- AcSc4Al3Cu3 in P4/mmm: ML-DFT (r2SCAN) Drude plasma frequency 3.02 eV
- ordered ZrAs0.25P0.75 in P-6m2, hexagonal: ML-DFT (r2SCAN) Drude plasma frequency 2.97 eV
- Ca3Cu2Ga7 in R-3m: ML-DFT (r2SCAN) Drude plasma frequency 5.54 eV
- Mn5Al in I4/m, tetragonal: ML-DFT (r2SCAN) Drude plasma frequency 3.09 eV